RePdGa2 in C2/m by ML-r²SCAN → absolute DOS spin polarization at EF 2 %
Si4Rh2MgSn in R-3m by ML-r²SCAN → CIELAB lightness L* 76
orthorhombic Ni₃B(010) on an orthorhombic BiVO₄(010) substrate, lattice match 2 by ML-r2SCAN+rVV10 → smallest cross-interface atomic separation 1.8 Å
Pd₅PrGe in P6₃/mmc by ML-r²SCAN → D(EF) 0.23 per eV per atom
MgBO2F in Pca21 by ML-r²SCAN → predicted band gap with SOC 6.2 eV
Ba2AgGa in Amm2 by ML-r²SCAN → bulk modulus (K) 21 GPa
Au₃PdLa₂ in Pmm2 by ML-r²SCAN → cohesive energy (E_coh) 4.6 eV atom⁻¹
ordered RbTe₀.₅S₀.₅ in Pnma by ML-HSE06, of the electrons alone, at long wavelengths → birefringence magnitude 0.34